Machine-learning estimates for materials that may not exist

Task: estimate the ML-r²SCAN with hybrid band edges result for an a-Si0.8Ge0.2O1.71N0.19/gallium nitride gate stack (remark: a learned potential made the glass; this method failed a lab check).
Answer: conduction-edge offset (Si0.8Ge0.2O1.71N0.19 relative to GaN) 2.94 eV

Q: What does ML-r²SCAN with hybrid band edges give for an a-Ta0.7In0.3O2.2/germanium gate stack (remark: a learned potential made the glass; this method failed a lab check)?
A: The conduction-edge offset (Ta0.7In0.3O2.2 relative to Ge) is 1.61 eV.

Q: What does ML-r²SCAN with hybrid band edges give for an a-PO1.29N0.14/SiGe3 gate stack (remark: a learned potential made the glass; this method failed a lab check)?
A: The conduction-edge offset (P1O1.29N0.14 relative to SiGe3) is 4.15 eV.

Task: estimate the ML-r²SCAN with hybrid band edges result for an a-Ga0.6Al0.4O1.5/indium phosphide gate stack (remark: a learned potential made the glass; this method failed a lab check).
Answer: conduction-edge offset (Ga0.6Al0.4O1.5 relative to InP) 1.21 eV

Task: estimate the ML-r²SCAN with hybrid band edges result for an a-Ta0.6Ga0.4O2.1/4H-SiC gate stack (remark: a learned potential made the glass; this method failed a lab check).
Answer: conduction-edge offset (Ta0.6Ga0.4O2.1 relative to 4H-SiC) 0.49 eV

Q: What does ML-r²SCAN with hybrid band edges give for an a-PTaO5/1L-WSe2 gate stack (remark: a learned potential made the glass; this method failed a lab check)?
A: The conduction-edge offset (PTaO5 relative to WSe2) is 0.18 eV.

Task: estimate the ML-r²SCAN with hybrid band edges result for an a-GeSiO4/4H-SiC gate stack (remark: a learned potential made the glass; this method failed a lab check).
Answer: conduction-edge offset (GeSiO4 relative to 4H-SiC) 1.32 eV

Task: estimate the ML-r²SCAN with hybrid band edges result for an a-Ba0.8Sc0.2O1.1/4H-SiC gate stack (remark: a learned potential made the glass; this method failed a lab check).
Answer: conduction-edge offset (Ba0.8Sc0.2O1.1 relative to 4H-SiC) -0.23 eV

Q: What does ML-r²SCAN with hybrid band edges give for an a-Ti0.8N0.2O2.1/indium antimonide gate stack (remark: a learned potential made the glass; this method failed a lab check)?
A: The conduction-edge offset (Ti0.8N0.2O2.1 relative to InSb) is 1.73 eV.

Q: What does ML-r²SCAN with hybrid band edges give for amorphous SrO on InP (remark: a learned potential made the glass; this method failed a lab check)?
A: The conduction-edge offset (SrO relative to InP) is 1.62 eV.

Q: What does ML-r²SCAN with hybrid band edges give for amorphous Ga0.8Ba0.2O1.4 on GaN (remark: a learned potential made the glass; this method failed a lab check)?
A: The conduction-edge offset (Ga0.8Ba0.2O1.4 relative to GaN) is 0.78 eV.

Task: estimate the ML-r²SCAN with hybrid band edges result for amorphous Si0.6Dy0.4O1.54N0.17 on InGaAs2 (remark: a learned potential made the glass; this method failed a lab check; 4f levels left out).
Answer: conduction-edge offset (Si0.6Dy0.4O1.54N0.17 relative to InGaAs2) 3.61 eV